Approximate values from a learned model for materials that may not exist:

formula; symmetry; case; method; result
Ti3CSb; Imma, no. 74; -; ML-r²SCAN; resistivity–mean free path product along the best axis 17.5 ×10⁻¹⁶ Ω m²
Ti8As3PSe4; R-3m, no. 166; -; ML-r²SCAN; L* 68.5
CrIn3O6; Ia-3, no. 206; -; ML-HSE06; optical anisotropy Δn 0.012
LiSrN; P3121; -; ML-r²SCAN; predicted direct gap E_g^dir 1.34 eV
CaBaO2 (10-11); R-3m, no. 166; -; ML-r²SCAN; predicted surface band gap 2.32 eV
Au4MgCa3; P4/mmm, no. 123; -; ML-r²SCAN; mean imaginary dielectric constant ε₂ due to interband transitions at wavelengths of 800 to 2500 nm 16.1
Li3InCuH32C12O20; C2/c, no. 15; -; ML-r2SCAN with spin–orbit coupling; valence-band spin splitting 0.00 meV
Pt6Ta2B; P321, no. 150; -; ML-r²SCAN; longitudinal sound velocity 4.23 km/s
MoCa2O5; C2, no. 5; at 300 K; ML-r²SCAN; κ_L,c 5.6 W/mK
Hf4TiC5; I4/m; -; ML-r²SCAN; ħω_p (max) 3.80 eV
W9Zr3Rb4Cs2O36; C2, no. 5; -; ML-r2SCAN with spin–orbit coupling; conduction-band spin-splitting coefficient α 0.1782 eV Å
PtPd7Mo6Zr; F-43m, no. 216; -; ML-r²SCAN; ε″ (interband, 0.75 eV) 83